Estimated by a model fitted to DFT

{"compound": "ZrSiO4", "space_group": "I41/amd", "system": "Ga migration by the interstitial mechanism, zircon-type, charge +3", "method": "ML-estimated r²SCAN", "migration barrier [eV]": 0.3}
{"compound": "aluminum nitride", "system": "interstitial vanadium diffusion, charge state 0", "method": "ML-HSE06", "migration barrier [eV]": 1.9}
{"compound": "4H-silicon carbide", "system": "vacancy-mediated zinc diffusion on the carbon sublattice, charge state -4", "method": "estimated r²SCAN", "migration barrier [eV]": 4.18}
{"compound": "zircon-type hafnium silicate", "system": "interstitial bismuth diffusion, charge state +1", "method": "estimated HSE06", "migration barrier [eV]": 0.58}
{"compound": "diamond-cubic carbon", "system": "vacancy-mediated arsenic diffusion on the carbon sublattice, charge state 0", "method": "ML-r²SCAN", "migration barrier [eV]": 8.38}
{"compound": "zinc oxide", "system": "vacancy-mediated strontium diffusion on the zinc sublattice, charge state -2", "method": "ML-predicted r²SCAN", "migration barrier [eV]": 1.48}
{"compound": "SnO2", "space_group": "P42/mnm", "system": "C migration by the interstitial mechanism, rutile, charge +2", "method": "ML-estimated HSE06", "migration barrier [eV]": 1.24}
{"compound": "magnesium oxide", "system": "interstitial tellurium diffusion, charge state +2", "method": "estimated HSE06", "migration barrier [eV]": 1.75}